Formula	Method	Remark	Ideal work of separation (W$_{sep}$) [J/m^2]
film of TiN(001) on Nb$_{2}$O$_{5}$(111) (B-type pentoxide type)	ML-r2SCAN+rVV10	this method failed a lab check	1.38
film of W(110) on LaGaO$_{3}$(120) (orthorhombic perovskite type)	ML-r2SCAN+rVV10	this method failed a lab check	2.12
Pd(111) on NbB(010) (CrB structure)	ML-r2SCAN+rVV10	this method failed a lab check	4.88
Cu(111) on Hf-ended SrHfO3(101) (orthorhombic perovskite structure)	ML-r2SCAN+rVV10	this method failed a lab check	1.23